Surrogate-model predictions for possibly hypothetical materials:

H8TaO6 (P-1) | ML-r²SCAN and HSE06 | ε_ionic: 4.28
Sr3Li5MnW3F29 (I-4) | ML-r²SCAN+U shifted to the HSE06 gap | E_onset (direct absorption, α = 10/μm): 6.14 eV